Machine-learning estimates, not calculations

[ML-predicted HSE06] baddeleyite-type HfO2, nearest-neighbor pair of zirconium in place of one hafnium atom and niobium on the hafnium site (remark: shallow levels aren't counted): transition level above valence band (+1/0) = 3.75 eV
[surrogate hybrid DFT (HSE06)] β-gallium oxide [C2/m, #12], complex of a Ge substitutional on Ga and a vanadium interstitial (remark: shallow levels aren't counted): E(2+/+) - E_VBM = 3.55 eV
[surrogate HSE06] θ-Al2O3, first-neighbour pair formed by W substituting for Al and the P_O substitutional defect (remark: shallow levels aren't counted): thermodynamic charge transition level (+4/+3) from the valence band = 0.76 eV
[ML-predicted HSE06] 4H-SiC [P63mc], complex of Cl on the Si site and P on the C site (remark: shallow levels aren't counted): energy of the +2/+1 transition above the valence band top = 1.62 eV
[surrogate HSE06] wurtzite AlN, Cl on N's site next to Mg on Al's site (remark: shallow levels aren't counted): transition level for +1/0 relative to the VBM = 5.26 eV